Predictions of a model fitted to DFT for possibly hypothetical materials:

crystal & space group & method & ε″ (interband, 1 eV) \\
\hline
KBaGa10Cu9 & Pm, no. 6 & ML-DFT (r2SCAN) & 48.8 \\
Mg2Sc2AgIr2Ru6 & I4/mmm, no. 139 & ML-DFT (r2SCAN) & 50.5 \\
Hf5Mg10Ag2Sn2Pt3Au3 & R3m, no. 160 & ML-DFT (r2SCAN) & 34.2 \\
Pt3Pd & Immm, no. 71 & ML-DFT (r2SCAN) & 47.9 \\
Mg20Al21Cd7Pd & P-3m1, no. 164 & ML-DFT (r2SCAN) & 83 \\
MnV12Cr4Fe3 & P-1, no. 2 & ML-DFT (r2SCAN) & 46.8 \\
Nb5Ge2P & I4/mcm & ML-DFT (r2SCAN) & 36.3 \\
TiTaSn & P4/nmm, no. 129 & ML-DFT (r2SCAN) & 34.1 \\